Machine-learning estimates, not calculations

{"formula": "diamond cubic Si", "case": "S on Si's site next to interstitial Mn", "xc": "surrogate HSE06", "remark": "shallow levels aren't counted", "ε(+1/0) referenced to the valence band edge [eV]": 1.03}
{"formula": "orthorhombic Si2N2O", "case": "C replacing an O atom paired with Cd in place of one Si atom", "xc": "ML-predicted HSE06", "remark": "shallow levels aren't counted", "-1/-2 level, VBM-referenced [eV]": 3.74}
{"formula": "Hf0.5Zr0.5O2 in hafnia's polar orthorhombic form, with Hf and Zr in alternate (001) planes", "case": "substitutional La on the Zr site adjacent to one Fe atom in place of a host Hf atom", "xc": "ML-predicted HSE06", "remark": "shallow levels aren't counted", "transition level above valence band (0/-1) [eV]": 0.97}
{"formula": "germanium", "case": "extra Be atom between lattice sites directly beside substitutional O on the Ge site", "xc": "ML-predicted HSE06", "remark": "shallow levels aren't counted", "transition level above valence band (+2/0) [eV]": 0.16}